## InAlP₂ (space group #122), Al/In site exchange, charge: 0
ML-r²SCAN results
defect formation energy E_form of a closely spaced antisite pair: 0.17 eV

## Cr₃Ni₁₂Al (space group #123), Al/Ni site exchange, charge: 0
ML-r²SCAN results
defect formation energy E_form of a closely spaced antisite pair: 0.17 eV

## Ba₃PtAu (space group #12), Pt/Ba site exchange, charge: 0
ML-r²SCAN results
defect formation energy E_form of a closely spaced antisite pair: 3.54 eV

## Li₂SnS₂ (space group #164), S/Li site exchange, charge: 0
ML-r²SCAN+rVV10 results
defect formation energy E_form of a closely spaced antisite pair: 3.59 eV

## GeS (space group P212121), Ge and S on each other's sites, charge: 0
ML-r²SCAN+rVV10 results
defect formation energy E_form of a closely spaced antisite pair: 2.27 eV

## LuWO4Br (space group P4/nmm), W and Br on each other's sites, charge: 0
ML-r²SCAN results
defect formation energy E_form of a closely spaced antisite pair: 8.81 eV

## Rh2PtInB (space group P4/mmm), Rh and Pt on each other's sites, charge: 0
ML-r²SCAN results
defect formation energy E_form of a closely spaced antisite pair: 0.58 eV

## Ag₂CdGeS₄ (space group #31), Ag/Cd site exchange, charge: 0
ML-r²SCAN results
defect formation energy E_form of a closely spaced antisite pair: 0.21 eV

## Mg₅RhPb (space group #123), Mg/Pb site exchange, charge: 0
ML-r²SCAN results
defect formation energy E_form of a closely spaced antisite pair: 0.97 eV

## MoHg7As6P7 (space group R3), Mo and Hg on each other's sites, charge: 0
ML-r²SCAN results
defect formation energy E_form of a closely spaced antisite pair: 2.92 eV

## CsBiPb₂Cl₆ (space group #156), Cs/Pb site exchange, charge: 0
ML-r²SCAN+rVV10 results
defect formation energy E_form of a closely spaced antisite pair: 0.60 eV

## bismuth iridate pyrochlore, Bi/Ir site exchange, charge: 0
ML-r²SCAN results
defect formation energy E_form of a closely spaced antisite pair: 2.62 eV

## Pd₃Pb₃Bi₄ (space group #63), Pd/Pb site exchange, charge: 0
ML-r²SCAN results
defect formation energy E_form of a closely spaced antisite pair: 1.48 eV

## BaPdTiSn2 (space group P4/nmm), Pd and Ti on each other's sites, charge: 0
ML-r²SCAN results
defect formation energy E_form of a closely spaced antisite pair: 0.89 eV

## Ta₄C₃O (space group #221), C/O site exchange, charge: 0
ML-r²SCAN results
defect formation energy E_form of a closely spaced antisite pair: -0.43 eV

## VCoNi2 (space group Cmcm), Ni and Co on each other's sites, charge: 0
ML-r²SCAN results
defect formation energy E_form of a closely spaced antisite pair: 0.06 eV

## Rb2GeOSeS (space group C2/m), S and Rb on each other's sites, charge: 0
ML-r²SCAN results
defect formation energy E_form of a closely spaced antisite pair: 3.47 eV

## C₈H₁₂CuN₆O₄ (space group #2), Cu/N site exchange, charge: 0
ML-r²SCAN results
defect formation energy E_form of a closely spaced antisite pair: 2.09 eV

## Ca3MoSe2S4 (space group P1), Ca and Mo on each other's sites, charge: 0
ML-r²SCAN results
defect formation energy E_form of a closely spaced antisite pair: 2.35 eV

## MnGa (space group #123), Mn/Ga site exchange, charge: 0
ML-r²SCAN results
defect formation energy E_form of a closely spaced antisite pair: 1.41 eV

## RuGe (space group #221), Ru/Ge site exchange, charge: 0
ML-r²SCAN results
defect formation energy E_form of a closely spaced antisite pair: 2.93 eV

## Sb₂CdO₄ (space group #88), Cd/Sb site exchange, charge: 0
ML-r²SCAN results
defect formation energy E_form of a closely spaced antisite pair: 1.84 eV

## Pd5Ge3 (space group P63/mcm), Ge and Pd on each other's sites, charge: 0
ML-r²SCAN results
defect formation energy E_form of a closely spaced antisite pair: 1.63 eV

## LaIr2Mn2 (space group P4/mmm), Ir and Mn on each other's sites, charge: 0
ML-r²SCAN results
defect formation energy E_form of a closely spaced antisite pair: 0.95 eV

## La₂PdSc₃ (space group #25), Pd/Sc site exchange, charge: 0
ML-r²SCAN results
defect formation energy E_form of a closely spaced antisite pair: 1.04 eV

## Mg₄Pt₃Au (space group #123), Mg/Au site exchange, charge: 0
ML-r²SCAN results
defect formation energy E_form of a closely spaced antisite pair: 0.82 eV

## SrSc₄Pt₅ (space group #166), Pt/Sr site exchange, charge: 0
ML-r²SCAN results
defect formation energy E_form of a closely spaced antisite pair: 3.53 eV

## Mn₃SnN (space group #221), Mn/Sn site exchange, charge: 0
ML-r²SCAN results
defect formation energy E_form of a closely spaced antisite pair: 2.96 eV

## InCrSe2 (space group R3m), Cr and Se on each other's sites, charge: 0
ML-r²SCAN results
defect formation energy E_form of a closely spaced antisite pair: 5.02 eV

## Ti₆InGe (space group #187), Ge/In site exchange, charge: 0
ML-r²SCAN results
defect formation energy E_form of a closely spaced antisite pair: 0.29 eV

## MnCoRh₂ (space group #74), Mn/Rh site exchange, charge: 0
ML-r²SCAN results
defect formation energy E_form of a closely spaced antisite pair: 0.23 eV

## Ca2FeWO6 (space group Immm), Fe and W on each other's sites, charge: 0
ML-r²SCAN+U results
defect formation energy E_form of a closely spaced antisite pair: 1.71 eV